Estimates from a network trained on simulations for possibly hypothetical materials

With ML-HSE06, we obtain for In3Ag3Sb2S6 (space group P63mc) an estimated band gap of 0.8 eV.

With ML-GW (G0W0 from HSE06), we obtain for ScMo2Si3Ge3 (space group Imm2) an estimated band gap of 0.2 eV.

With ML-HSE06, we obtain for KNiNp2S4 (space group Cmcm) an estimated band gap of 0.0 eV.

Calculations on RbAl6Si2F27 (space group C2/c) with ML-HSE06 yield an estimated band gap of 9.5 eV.

With an ML model of an optimally tuned hybrid with spin-orbit coupling, we obtain for Ba3Sr2Ge5O10 (space group P1) an estimated band gap of 3.1 eV.

Calculations on CsNa2LiFe2Ti2Si8O24 (space group Cc) with ML-HSE06 yield an estimated band gap of 2.7 eV.

Calculations on CaB2S4 (space group Pna21) with ML-PBE0 yield an estimated band gap of 4.6 eV.

Calculations on BeO2 (space group Pa-3) with ML-G0W0 with spin-orbit coupling yield an estimated band gap of 8.1 eV.